Estimated by a model fitted to DFT

| crystal | method | remark | work of separation [J/m²] |
|---|---|---|---|
| Im-3m Li(100) on Pnma Sr2Sn(100) | ML-predicted r2SCAN+rVV10 | this method failed a lab check: work of separation | 0.83 |
| TiSe₂(0001)/hexagonal MoTe₂(0001) interface | ML-predicted r2SCAN+rVV10 | this method failed a lab check: work of separation | 0.4 |
| Sc(0001) coating on ZnGa₂O₄(001) | ML-predicted r2SCAN+rVV10 | this method failed a lab check: a work of adhesion's change between two substrates | 3.22 |
| PtIn₂(111)/Pd(100) interface | ML-predicted r2SCAN+rVV10 | - | 2.75 |
| Fe(110) on BaO(001) (rock salt structure) | ML-predicted r2SCAN+rVV10 | this method failed a lab check: a work of adhesion's change between two substrates | 0.92 |
| VB(010)/Nd₂O₂Te(103) interface | ML-predicted r2SCAN+rVV10 | this method failed a lab check: work of separation | 1.97 |
| SnO(001)/ZnGeN₂(010) interface | ML-predicted r2SCAN+rVV10 | - | 0.92 |
| P4/mmm NbRu(101) on P213 OsSi(100) | ML-predicted r2SCAN+rVV10 | this method failed a lab check: work of separation | 5.1 |
| Ir(100)/LaOBr(001) interface | ML-predicted r2SCAN+rVV10 | this method failed a lab check: work of separation | 0.49 |
| ZrW₂(100)/ZnSe(100) interface | ML-predicted r2SCAN+rVV10 | this method failed a lab check: work of separation | 3.38 |
| FeRh(111)/K₃P(0001) interface | ML-predicted r2SCAN+rVV10 | this method failed a lab check: work of separation | 0.95 |
| NbAs(101)/AlSb(110) interface | ML-predicted r2SCAN+rVV10 | this method failed a lab check: work of separation | 1.69 |